Values estimated by a neural network for possibly hypothetical materials (not calculations).

Cu3Au(111) bonded to niobium monoxide-structured NbO(110) by ML-r²SCAN+rVV10 (remark: this method failed a lab check) -> interfacial work of separation 2.61 J m⁻²
Sn(100) bonded to C(110) (diamond type) by ML-r²SCAN+rVV10 (remark: this method failed a lab check) -> interfacial work of separation 2.48 J m⁻²
CuPd(110) bonded to Ta-terminated CuAl2-structured Ta2B(001) by ML-r²SCAN+rVV10 (remark: this method failed a lab check) -> interfacial work of separation 4.78 J m⁻²
TiN(001) bonded to HfO2(−111) (baddeleyite type) by ML-r²SCAN+rVV10 (remark: this method failed a lab check) -> interfacial work of separation 1.26 J m⁻²